Surrogate-model predictions

{"formula": "NbB2(0001) [P6/mmm]/Ta4N5(100) [I4/m] junction", "xc": "ML-r²SCAN+rVV10", "work of separation [J m-2]": 3.86}
{"formula": "CdS(11-20) [P63mc]/HfO2(110) [Pca21] junction", "xc": "ML-r²SCAN+rVV10", "work of separation [J m-2]": 0.77}
{"formula": "Ti8Se3(20-1) [C2/m]/Ca4As2O(001) [I4/mmm] junction", "xc": "ML-r²SCAN+rVV10", "remark": "this method failed a lab check: work of separation", "work of separation [J m-2]": 1.46}
{"formula": "BiI3(0001) [R-3]/TlErS2(0001) [R-3m] junction", "xc": "ML-r²SCAN+rVV10", "work of separation [J m-2]": 0.18}
{"formula": "CuPd(110) on Ru-ended RuSi(111) (caesium chloride structure)", "xc": "ML-r²SCAN+rVV10", "remark": "this method has passed no lab check, and failed one on pairs that react", "work of separation [J m-2]": 3.31}
{"formula": "Li3Sb(110) [Fm-3m]/KO(010) [Cmce] junction", "xc": "ML-r²SCAN+rVV10", "work of separation [J m-2]": 0.52}
{"formula": "F-43m CuI(100) on P63/mmc MgMoN2(10-12)", "xc": "ML-r²SCAN+rVV10", "work of separation [J m-2]": 0.8}
{"formula": "TaB(111) [Cmcm]/YCrO3(001) [Pnma] junction", "xc": "ML-r²SCAN+rVV10", "remark": "this method failed a lab check: work of separation", "work of separation [J m-2]": 2.69}
{"formula": "Ru(10-10) [P63/mmc]/SrUO4(01-12) [R-3m] junction", "xc": "ML-r²SCAN+rVV10", "remark": "this method failed a lab check: work of separation", "work of separation [J m-2]": 1.77}
{"formula": "RuSb2(101) [Pnnm]/CaSc2O4(001) [Pnma] junction", "xc": "ML-r²SCAN+rVV10", "work of separation [J m-2]": 1.03}
{"formula": "GeO2(10-10) [P3121]/BaMg2Bi2(0001) [P-3m1] junction", "xc": "ML-r²SCAN+rVV10", "work of separation [J m-2]": 2.14}
{"formula": "Fd-3m LaMg2(100) on P6/mmm NbAu2(11-20)", "xc": "ML-r²SCAN+rVV10", "work of separation [J m-2]": 2.89}
{"formula": "TiRe(111) [Pm-3m]/CoSi2(111) [Fm-3m] junction", "xc": "ML-r²SCAN+rVV10", "work of separation [J m-2]": 5}
{"formula": "TaGe2(0001) [P6222]/CaCO3(0001) [R-3c] junction", "xc": "ML-r²SCAN+rVV10", "remark": "this method failed a lab check: work of separation", "work of separation [J m-2]": 0.93}
{"formula": "KO(111) [Cmce]/BiVO4(010) [Pbcn] junction", "xc": "ML-r²SCAN+rVV10", "work of separation [J m-2]": 0.47}
{"formula": "Hf2Te(001) [C2/m]/LaS(100) [Fm-3m] junction", "xc": "ML-r²SCAN+rVV10", "work of separation [J m-2]": 0.95}